These calculated values have been blurred a little, so none is exact.

Note that the approximate r2SCAN energy barrier for migration within the (0 0 1) plane for Cu migration by the vacancy mechanism in Ti (P63/mmc, hcp, on Ti's site, paired with a vacancy of Ti) is about 0.5 eV.
The approximate r2SCAN functional places the migration barrier for 3D percolation for migration of the Ge_Sn–v_Sn pair in rutile SnO₂ (charge state -4) (remark: r2SCAN's barrier changed by -0.31 eV from the smaller supercell to the larger, so it may not be converged in the cell's size) at about 2.47 eV.
The approximate HSE06 number for the energy barrier for migration within the (0 0 1) plane of Asᵢ diffusion in wurtzite GaN (charge state +3) is 1.48 eV.
If you need the Em along [0 0 1] for C migration by the interstitial mechanism in HfO2 (P21/c, monoclinic, charge +4), approximate r2SCAN gives about 0.7 eV.
Result for Snᵢ diffusion in rutile GeO₂ (charge state +4), approximate HSE06 level, Em along [0 1 0]: about 2.28 eV.
Entry for La migration by the interstitial mechanism in InGaAs2 (P-4m2, ordered zinc-blende, charge +3): approximate r2SCAN energy barrier for migration within the (0 0 1) plane = about 0.61 eV.
Modelling migration of the C_Ge–v_Ge pair in diamond-cubic Ge (charge state 0) (remark: The final single points moved r2SCAN's barrier by -0.16 eV, so it depends on the k-points, or on which electronic state a run finds; At the lowest form or the saddle a carrier is only weakly bound, and spreads over much of the supercell) with approximate r2SCAN, one finds that the migration barrier for 3D percolation is 1.92 eV.
For reference, the approximate r2SCAN Em along [0 0 1] for Li migration by the interstitial mechanism in TiO2 (P42/mnm, rutile, charge +1) (remark: The lowest form's or the saddle's largest moves, in the smaller cell and then in HSE06, add up to over 0.8 Å, so HSE06's value is less sure) is about 0.18 eV.
Evaluating the migration barrier for 3D percolation for Al migration by the vacancy mechanism in C (Fd-3m, diamond-cubic, on C's site, paired with a vacancy of C, charge -2, unpaired electrons: 1) (remark: The r2SCAN search in the smaller supercell gave a path whose top lies 0.2 eV above this path's highest saddle in that same cell) with approximate r2SCAN gives 7.1 eV.
Going by approximate r2SCAN, the energy barrier for migration within the (0 0 1) plane for Co migration by the interstitial mechanism in BN (P63/mmc, hexagonal, charge +1, unpaired electrons: 2) should be 0.35 eV.
Based on approximate HSE06, the migration barrier for 3D percolation for migration of the Si_Ti–v_Ti pair in rutile TiO₂ (charge state -4) is estimated at about 1.15 eV.
The approximate r2SCAN Em along [0 1 0] for Mnᵢ diffusion in θ-Al₂O₃ (charge state +2, unpaired electrons: 5) is about 0.73 eV.
Applied to migration of the N_Si–v_Si pair in 3C-SiC (charge state +1, unpaired electrons: 2) (remark: In r2SCAN a form with the empty site further from the guest, or the host further rearranged, lies up to 0.4 eV below the lowest compact form; In r2SCAN the search met a form with two or more host atoms on other elements' sites, 6.0 eV under the path's top; The r2SCAN search in 128 sites also met a path whose top is at only about 4.5 eV), approximate HSE06 gives the migration barrier for 3D percolation as about 5.30 eV.
